A fitted model's guesses for possibly hypothetical materials (not calculations):

We ran ML-r2SCAN on trigonal EuRh₂Pt₃Si₂ in P3m1, #156 and found that its estimated band-gap energy is 0.00 eV. We ran ML-r2SCAN on Nb3Pt2Sn in Cmmm and found that its formation energy is -0.50 eV/atom. We ran ML-r2SCAN+rVV10 with HSE06 band edges on Si(110) on an AlGaAs₂(100) [zincblende (110)] substrate and found that its barrier height for holes going from Si to AlGaAs₂ is 0.23 eV. We ran ML-r2SCAN on HfCo4Cu in F-43m and found that its estimated band-gap energy is 0.00 eV. When 1L-ZrS₂ on an In(101) electrode is calculated with ML-r2SCAN+rVV10 with HSE06 band edges (remark: this method failed a lab check), the n-type barrier height is 0.28 eV. When a v_F center in orthorhombic Ba₃AlF₉ in Pnma, #62 is calculated with ML-DD-RSH-CAM (remark: further charges may be stable), the (+/0) donor level above the valence band is 8.56 eV. We ran ML-r2SCAN on trigonal Be₂Zn₆CdTe₆Se₃ in P3m1, #156 and found that its optical dielectric constant calculated with r2SCAN is 7.09. When trigonal La₆Mn₂GaGe₁₀B₂ in P3m1, #156 is calculated with ML-r2SCAN, the ħω_p is 1.91 eV.